Approximate values from a learned model for real and hypothetical materials (not first-principles results):

| Formula | Symmetry | Theory | Result |
|---|---|---|---|
| Ti6CrBi2 | P-62m | ML-DFT-r2SCAN | shear modulus 48.1 GPa |
| CsPb₂Br₅ | P2₁/c, #14 | ML-r²SCAN+rVV10 | conduction-band effective mass 0.95 m₀ |